Estimated by a model fitted to DFT

According to ML-predicted HSE06, Sc on Zr's site next to interstitial Be in monoclinic ZrO2 (P21/c) (remark: shallow levels aren't counted) has a (+1/−1) defect level above the top of the valence band of 4.55 eV.
According to estimated r2SCAN, O migration by the interstitial mechanism in SiC (P63mc) (4H, charge +2) has a migration barrier of 2.9 eV.
At the ML-estimated HSE06 level, the Te_O–Ge_Si center in zircon-type HfSiO₄ (remark: shallow levels aren't counted) shows a (0/−2) defect level above the top of the valence band of 5.55 eV.
At the ML-estimated HSE06 level, the Sn_Ga–As_O center in monoclinic Ga₂O₃ shows a complex binding energy (As_O (q = +3) + Sn_Ga (q = +1) -> (As_O–Sn_Ga) (q = +4), > 0 is attractive) of -1.32 eV.
At the ML-r2SCAN level, Mn interstitial migration in rhombohedral AlLaO₃ (neutral charge state) shows a migration barrier of 1.36 eV.
At the ML-HSE06 level, the Cᵢ–Nb_Mo center in 2H-MoS₂ (remark: shallow levels aren't counted) shows a (+1/0) defect level above the top of the valence band of 0.88 eV.
According to surrogate HSE06, C interstitial migration in bixbyite In₂O₃ (4+ charge state) has a migration barrier of 1.69 eV.
According to ML-HSE06, Ba on Ga's site next to interstitial Co in InGaZnO4 (P2/m) (an ordered alloy) has a complex binding energy (EF at the VBM, > 0 is attractive) of -0.35 eV.
At the estimated HSE06 level, Ga on N's site next to interstitial Cl in wurtzite AlN (P63mc) shows a complex binding energy (neutral pair from neutral constituents, > 0 is attractive) of 1.53 eV.
At the ML-predicted HSE06 level, the Cl_O–Cd_Sn center in rutile SnO₂ (P4₂/mnm) (remark: shallow levels aren't counted) shows a (+1/0) defect level above the top of the valence band of 0.57 eV.
At the ML-predicted HSE06 level, the Zn_Ge–Bi_Ge center in alpha-Ge shows a complex binding energy (EF at midgap, > 0 is attractive) of 0.8 eV.
According to ML-estimated HSE06, the Hf_In–Ag_In center in CuAu-I ordered GaInAs₂ (an ordered alloy) (remark: shallow levels aren't counted) has a (0/−1) defect level below the bottom of the conduction band of 0.48 eV.
At the ML-predicted HSE06 level, the Be_Hf–Al_Hf center in m-HfO₂ shows a complex binding energy (Al_Hf (q = -1) + Be_Hf (q = -2) -> (Al_Hf–Be_Hf) (q = -3), > 0 is attractive) of -0.03 eV.
At the ML-estimated r2SCAN level, Re interstitial migration in θ-Al₂O₃ (2+ charge state) shows a migration barrier of 1.2 eV.
At the surrogate HSE06 level, Mg on W's site next to N on Se's site in 2H-WSe2 (P63/mmc) shows a complex binding energy (neutral pair from neutral constituents, > 0 is attractive) of 0.54 eV.
At the surrogate HSE06 level, the Zn_Zr–F_O center in ZrSiO₄ (I4₁/amd) shows a complex binding energy (F_O (q = +1) + Zn_Zr (q = -1) -> (F_O–Zn_Zr) (q = 0), > 0 is attractive) of 0.94 eV.
At the ML-HSE06 level, the V_Ga–S_N center in wurtzite GaN shows a complex binding energy (neutral pair from neutral constituents, > 0 is attractive) of 4.02 eV.
At the ML-predicted HSE06 level, Mo interstitial migration in bulk 2H-WS₂ (1+ charge state) shows a migration barrier of 1.36 eV.
At the ML-HSE06 level, vacancy-assisted diffusion of substitutional Cd on C sites in diamond-cubic C (1+ charge state) shows a migration barrier of 9.18 eV.
At the surrogate HSE06 level, the I_O–C_N center in Si₂N₂O (Cmc2₁) shows a complex binding energy (C_N (q = -1) + I_O (q = -1) -> (C_N–I_O) (q = -2), > 0 is attractive) of -0.19 eV.
According to estimated r2SCAN, vacancy-assisted diffusion of substitutional K on N sites in rock salt ZrN has a migration barrier of 3.27 eV.
At the estimated HSE06 level, the Hᵢ–Se_Si center in diamond cubic Si (Fd-3m) shows a complex binding energy (Se_Si (q = 0) + Hᵢ (q = +1) -> (Se_Si–Hᵢ) (q = +1), > 0 is attractive) of 1.77 eV.
According to estimated HSE06, the W_Hf–Mn_Hf center in ZrHfO₄ (Pc) (an ordered alloy) (remark: shallow levels aren't counted) has a (0/−1) defect level above the top of the valence band of 3.46 eV.
At the ML-estimated HSE06 level, Cr interstitial migration in fluorite-type CaF₂ (3+ charge state) shows a migration barrier of 2.37 eV.
According to ML-estimated r2SCAN, Hf migration by the interstitial mechanism in SnO (P4/nmm) (tetragonal, charge 0) has a migration barrier of 1.27 eV.
According to estimated HSE06, the Hᵢ–Se_O center in B1 MgO (remark: shallow levels aren't counted) has a (+1/−1) defect level above the top of the valence band of 4.94 eV.
According to ML-predicted r2SCAN, vacancy-assisted diffusion of substitutional Br on O sites in bixbyite Sc₂O₃ (3+ charge state) has a migration barrier of 1.94 eV.